Every entry in this file is a machine-learned estimate of what the listed functional would return, not a calculated or measured result. Some random noise has been added.

System: C on S's site next to Fe on W's site in 2H-WS2 (P63/mmc); functional: ML-estimated hybrid DFT (HSE06); binding energy E_b (energy released on pairing) for neutral defects: 1.47 eV.
Note on a single aluminum interstitial placed at the a-ErLaO3-on-Si (100) interface (remark: an idealized interface; a learned potential made the glass): interfacial dopant segregation energy with ML-estimated DFT (r2SCAN) is about -2.49 eV.
In the ML-estimated hybrid DFT (HSE06) description of the vacancy–scandium complex (V_{Zn}–Sc_{Zn}) in ZnTe (zinc telluride) (F-43m), the complex binding energy (neutral defects, positive if bound) is 2.13 eV.
Note on the complex formed by zirconium at an interstitial site and antimony on the oxygen site (Zrᵢ–Sb(O)) in sinoite (disilicon dinitride oxide): binding energy (positive if they attract) (between neutral defects) with ML-estimated hybrid DFT (HSE06) is 4.7 eV.
The ML-estimated hybrid DFT (HSE06) functional places the interstitial trapping energy for elemental silicon (Si) containing the carbon interstitial attached to a cluster of one Al substituted next to a vacancy (remark: all defects neutral) at 5.9 eV.
Evaluating the complex binding energy (positive if bound) for neutral pair from neutral constituents for N on Si's site next to Pt on Si's site in zinc-blende SiGe (F-43m, an ordered alloy) with ML-estimated hybrid DFT (HSE06) gives about 1.1 eV.
Note that the ML-estimated DFT (r2SCAN) dopant segregation energy (positive if the dopant prefers the semiconductor interior to every interface site) for one aluminum atom in an interstitial position at the NiSb/Si (100) interface (remark: an idealized interface) is about -2.7 eV.
In this work, the stepwise interstitial binding energy for the complex formed when zirconium at an interstitial site joins a monovacancy with two P substituted in its first shell in Ge (remark: all defects neutral) at the ML-estimated hybrid DFT (HSE06) level is 3.32 eV.
For bismuth at a site normally held by Mo and the F_Mo substitutional defect on neighbouring sites in monolayer MoTe2, the ML-estimated hybrid DFT (HSE06) binding energy (separated minus paired, all defects neutral) is 1.6 eV.
For a system consisting of an interstitial sulfur atom in the interfacial region of NiGa/SiGe (110) (remark: an idealized interface), the ML-estimated DFT (r2SCAN) segregation energy (final minus initial energy as the dopant leaves the semiconductor interior for the best interface site) is about -2.9 eV.
Modelling Au (111) on BeO (11-20) with 13.8 carbon atoms per square nanometre trapped beneath the film (remark: this method failed a lab check: a work of adhesion's change between two substrates) with ML-estimated r²SCAN+rVV10, one finds that the relaxed work of adhesion is 0.53 J/m².
ML-estimated r²SCAN+rVV10 puts the relaxed separation work for the Pt (001)/Li2O (110) interface with chlorine at a dose of 1.0e15 cm^-2 (remark: this method failed a lab check: a work of adhesion's change between two substrates) at about 0.77 J/m².
The segregation energy (final minus initial energy as the dopant leaves the semiconductor interior for the best interface site) that ML-estimated DFT (r2SCAN) assigns to substitutional boron at the interface of Hf5Ge3 (Mn5Si3 type) on Si (111) (remark: an idealized interface) is about -1.0 eV.
For a pair of adjacent defects in monolayer MoTe2 comprising phosphorus at a site normally held by Mo and lanthanum at a site normally held by Te (remark: all defects neutral), the defect-defect binding energy expected from ML-estimated hybrid DFT (HSE06) is 2.2 eV.
As for an interface between a-Zr0.9Y0.1O1.95 and Si (100) containing an interstitial palladium atom (remark: an idealized interface; a learned potential made the glass), the best-site segregation energy (interface minus semiconductor interior) with ML-estimated DFT (r2SCAN) comes out at -0.17 eV.
The relaxed separation energy per unit area for the interface between Cu (111) and YF3 (010) containing boron at 1/3 monolayer coverage (remark: not checked against measurements), according to ML-estimated DFT (r2SCAN), is about 0.2 J/m².
Modelling a vacancy–Fe defect pair (V_{N}–Fe_{Si}) in N2OSi2 (Cmc21, No. 36) with ML-estimated hybrid DFT (HSE06), one finds that the complex binding energy for neutral defects (> 0 is attractive) is 4.09 eV.
